Estimates for ideal, clean interfaces

Q: What does estimated r²SCAN+rVV10 give for a scandium trialuminide (110) (Pm-3m)/magnesium germanium phosphide (101) (I-42d) stack (remark: this method failed a lab check: work of separation)?
A: The ideal work of separation (W_sep) is 1.63 J m-2.